* MgB2O4 [Fd-3m]: ML-r2SCAN meta-GGA mean longitudinal polar phonon 105 meV